ML-estimated Young's modulus of Hf0.57Nb0.43B2 is 550 GPa at RT.